# Output of a DFT surrogate

We ran ML-PBEsol on monoclinic AlHfSi4 (space group C2/m) and found that its bulk modulus B is 114 GPa.
We ran ML-r2SCAN+rVV10 on Hf0.81Bi0.19O1.409N0.331 glass (remark: a learned potential made the glass) and found that its formation energy relative to the pure elements is -2.98 eV atom⁻¹.
We ran ML-r2SCAN on a stack with a mixed oxide of phosphorus (50%) and scandium (50%) between amorphous SiO2 and amorphous HfO2 (remark: a learned potential made the glass; this method failed a lab check; the HfO2 is largely crystalline) and found that its threshold voltage shift is -0.279 V.
When a (010)-oriented surface of orthorhombic K2AgInP2 (space group Ibam) is calculated with ML-r2SCAN, the ionization potential is 2.01 eV.
We ran ML-r2SCAN on the (001) surface of Y4MgZnGe2O12 (space group P-1) and found that its ionization potential is 5.91 eV.
When a solid solution of fluorine in aluminum at a temperature of 550 K is calculated with ML-r2SCAN, the grain-boundary segregation free energy ΔG_seg is -0.76 eV.
We ran ML-r2SCAN on tetragonal CdSi3Ge4As8 (space group I-42d) and found that its modulus of rigidity (G) is 33.4 GPa.
When gallium hopping between interstitial positions in hexagonal La4Ga8Ru3Rh9 (space group P6/mmm) (path: the easiest) is calculated with ML-r2SCAN on a learned potential's paths, the migration barrier is 0.79 eV.